Q: What does ML-r2SCAN+rVV10 with HSE06 band edges give for Ta (110) on a SnO2 (101) substrate?
A: The ΦBn is -0.31 eV.

Q: What does ML-r2SCAN+rVV10 with HSE06 band edges give for CuZn (110) on a Ta2O5 (110) substrate?
A: The ΦBn is 1.68 eV.

Q: What does ML-r2SCAN+rVV10 with HSE06 band edges give for Tl (0001) on a CeO2 (110) substrate?
A: The ΦBn is 0.98 eV.

Task: estimate the ML-r2SCAN+rVV10 with HSE06 band edges result for Ag(111) on YTaO4(010) (M′-fergusonite structure).
Answer: ΦBn 1.19 eV